Machine-learning estimates (not simulated directly):

When interstitial hydrogen in C₂₆H₂₈N₄O₁₀ in P-1 is calculated with ML-DD-RSH-CAM (remark: further charges may be stable), the trap level Et − Ev (+1/0) is 2.57 eV.